Please note that all values here are machine-learned estimates of the indicated method's results, not actual calculations or measurements. Some random noise has been added.

At the surrogate r2SCAN level, the interface segregation energy (referenced to the dopant inside the semiconductor, negative if the best interface site attracts it) for an interstitial O atom at the SiGe(001) face beneath a layer of CaBi$_{2}$ (remark: an idealized interface) is -2.3 eV.
Evaluating the best-site segregation energy for a substitutional Sn atom at the interface of Si(110) with an overlayer of Al (fcc) (remark: an idealized interface) with surrogate r2SCAN gives -0.6 eV.
For a system consisting of an interface between HfZn$_{2}$ and Si(001) containing an extra B atom between lattice sites (remark: an idealized interface), the surrogate r2SCAN bulk-to-interface transfer energy (dopant energy at the best interface site minus that in the semiconductor) is -3.11 eV.
The bulk-to-interface transfer energy (dopant energy at the best interface site minus that in the semiconductor) obtained with surrogate r2SCAN for a single Cr interstitial at the Ge(001) face beneath a layer of Mo$_{3}$Ge (remark: an idealized interface) is -3.41 eV.
According to surrogate r2SCAN, the solute segregation energy (energy with the dopant at its preferred interface site less that with it in the semiconductor) for Co at an interstitial site where Sr$_{5}$Si$_{3}$ meets SiGe(001) (remark: an idealized interface) equals about -1.14 eV.
The table lists the surrogate r2SCAN interface segregation energy for the Ag interstitial at the interface of Ge(110) with an overlayer of Hf$_{3}$Ge$_{2}$ (remark: an idealized interface) as about -1.62 eV.
Modelling interstitial Mn sitting between the WB film and the Si(001) surface (remark: an idealized interface) with surrogate r2SCAN, one finds that the interfacial segregation energy is -3.1 eV.
We report the surrogate r2SCAN energy of segregation (dopant at the optimal interface site minus dopant in the semiconductor) for the Au_i defect at the buried interface of Cr$_{3}$Si (A15)-covered Si(110) (remark: an idealized interface) as -1.8 eV.
With the surrogate r2SCAN functional, the segregation energy per atom (most stable interface position minus a position inside the semiconductor) for the Hf$_{5}$Ga$_{3}$/SiGe(001) heterointerface hosting N on the Si sublattice (remark: an idealized interface) works out to -4.59 eV.
Entry for Ti$_{3}$Pt$_{5}$ on Si(111) with In occupying one Si site at the interface (remark: an idealized interface): surrogate r2SCAN dopant segregation energy (best interface site relative to the semiconductor interior, negative if the interface is preferred) = -1.0 eV.
